# Learned estimates of DFT results for materials that may not exist (not simulated directly)

Zr4AsLaN2 [P-3m1] by ML-DFT (r2SCAN) → width of hyperbolic range 0.000 eV
TiCoB [C2/m] by ML-DFT (r2SCAN) → width of hyperbolic range 0.000 eV
CaCuAgIn [R3m] by ML-DFT (r2SCAN) → width of hyperbolic range 0.000 eV
MgNi5O [P4/mmm] by ML-DFT (r2SCAN) → width of hyperbolic range 0.000 eV
Sr8SiGe7Mo24 [P21/m] by ML-DFT (r2SCAN) → width of hyperbolic range 0.000 eV
Y8SbAs3Te4 [R-3m] by ML-r²SCAN+rVV10 → width of hyperbolic range 0.112 eV
Rh2Co2Ag [P-3m1] by ML-DFT (r2SCAN) → width of hyperbolic range 0.000 eV
Ba2MgAg3In4 [P-4m2] by ML-DFT (r2SCAN) → width of hyperbolic range 0.000 eV